Rough figures, taken from calculations and perturbed at random

{"formula": "4H-SiC", "case": "complex of Si-site Be and C-site S (BeSi–SC)", "xc": "approximate DFT-HSE06", "binding energy for neutral pair from neutral constituents (positive means attraction) [eV]": 7.19}
{"formula": "alpha-Al2O3", "case": "complex of Al-site Ca and Al-site Hf (CaAl–HfAl)", "xc": "approximate DFT-HSE06", "binding energy for E_F = E_v + E_g/2 (positive means attraction) [eV]": 0.97}
{"formula": "ordered Hf0.5Zr0.5O2", "sg": "Pc, no. 7", "case": "He_{i} diffusion, ordered ferroelectric, neutral", "xc": "approximate DFT-HSE06", "2D migration barrier in the (0 1 0) plane [eV]": 1.6}
{"formula": "HfO2", "sg": "Pca21", "case": "Sr on Hf's site next to Y on Hf's site", "xc": "approximate DFT-HSE06", "(3−/−) CTL above the VBM [eV]": 1.94}
{"formula": "2H-WSe2", "sg": "P6_3/mmc, no. 194", "case": "complex of Se-site N and W-site Nb (NSe–NbW)", "xc": "approximate DFT-HSE06", "(2−/−) CTL above the VBM [eV]": 0.94}
{"formula": "β-Ga2O3", "sg": "C2/m, no. 12", "case": "complex of O-site C and H in an interstitial position (C_{O}–H_{i})", "xc": "approximate DFT-HSE06", "binding energy for C_{O}^0 + H_{i}^+ ⇌ (C_{O}–H_{i})^+ (positive means attraction) [eV]": 0.29}
{"formula": "Ga1 In1 O4 Zn1", "sg": "P2/m, no. 10", "case": "complex of Ga-site Al and H in an interstitial position (Al_{Ga}–H_{i}), alloy with ordered site occupancy", "xc": "approximate DFT-HSE06", "binding energy for E_F = E_v + E_g/2 (positive means attraction) [eV]": -0.43}
{"formula": "Si", "case": "complex of a substitutional Se atom and O in an interstitial position (Se_{Si}–O_{i})", "xc": "approximate DFT-HSE06", "(+/2+) CTL above the VBM [eV]": 0.41}
{"formula": "Ga1 N1", "case": "complex of Ga-site Ca and Ga-site Li (CaGa–LiGa)", "xc": "approximate DFT-HSE06", "remark": "the host may rearrange around Ca_Ga–Li_Ga(0)", "(2−/0) CTL above the VBM [eV]": 1.44}
{"formula": "2H-MoS2", "sg": "P63/mmc", "case": "C on S's site next to a vacancy of S", "xc": "approximate DFT-HSE06", "binding energy for C_{S}^- + V_{S}^- ⇌ (C_{S}–V_{S})^2- (positive means attraction) [eV]": 0.92}
{"formula": "h-BN", "case": "complex of antisite B on the N sublattice and N-site C (BN–CN)", "xc": "approximate DFT-HSE06", "binding energy for B_{N}^0 + C_{N}^0 ⇌ (B_{N}–C_{N})^0 (positive means attraction) [eV]": 0.71}
{"formula": "Al1 N1", "case": "complex of Al-site Ca and an Al vacancy (CaAl–VAl)", "xc": "approximate DFT-HSE06", "remark": "Ca_Al–v_Al(-4) may not be converged; Ca_Al–v_Al can rearrange into a lower defect", "(4−/3−) CTL above the VBM [eV]": 3.08}
{"formula": "monoclinic ZrO2", "sg": "P21/c", "case": "Cl on O's site next to Mg on Zr's site", "xc": "approximate DFT-HSE06", "remark": "the host may rearrange around Cl_O–Mg_Zr(+1)", "binding energy for Cl_{O}^+ + Mg_{Zr}^0 ⇌ (Cl_{O}–Mg_{Zr})^+ (positive means attraction) [eV]": 1.13}
{"formula": "In1 P1", "case": "complex of P-site Se and In-site Si (SeP–SiIn)", "xc": "approximate DFT-HSE06", "binding energy for Se_{P}^+ + Si_{In}^+ ⇌ (Se_{P}–Si_{In})^2+ (positive means attraction) [eV]": -0.24}
{"formula": "Ge1 O2", "sg": "P4_2/mnm, no. 136", "case": "La–vacancy pair moving on the Ge sublattice, rutile, -5 charge state", "xc": "approximate DFT-HSE06", "migration barrier along [0 0 1] [eV]": 2.67}
{"formula": "Hf1 O4 Si1", "sg": "I4_1/amd, no. 141", "case": "Au_{i} diffusion, zircon-type, +1 charge state", "xc": "approximate DFT-r2SCAN", "migration barrier along [0 0 1] [eV]": 0.19}